Values estimated by a neural network for real and hypothetical materials.

orthorhombic CaYCu₂Si₄ [Amm2] by ML-DFT (r2SCAN) → ρ(300 K) 21.7 μΩ·cm
hexagonal Zr₂₇PTe₂₆(202̄1) surface [P6̄m2] by ML-DFT (r2SCAN) → specific surface energy 1.10 J m-2
GaTaO4 [P2/c], interstitial Ag by an ML model of the study of a defect (r²SCAN, against HSE06's band edges, with one trapped carrier's self-interaction removed) (remark: further charges may be stable) → energy of formation of the defect with the Fermi energy at the gap centre, in the growth limit that favours it 4.86 eV
trigonal YCu₃S₃ [P3̄1m] by ML-DFT (r2SCAN) → E_f -1.01 eV atom⁻¹
RbCdClBr2 [P4mm] by ML-DFT (r2SCAN) → effective mass of electrons 0.36 m0
orthorhombic ordered Cd₀.₂₅Zn₀.₇₅S [Pmn2₁], for T = 300 K by ML-DFT (r2SCAN) → monoisotopic lattice thermal conductivity 13.2 W/(m·K)
I4/mmm Ba2ZrO4(001) on R-3c RhF3(0001) by ML-r²SCAN+rVV10 with HSE06 band edges → valence-band edge of the film above that of the substrate 0.71 eV
monoclinic Zn₂Ti₃O₈ [C2/m] by ML-r²SCAN+U → G 51 GPa